hexagonal Nd3CuSnS7 (P63, No. 173) by ML-r²SCAN+rVV10 -> effective mass of a hole (m*_h) 1.4 m_0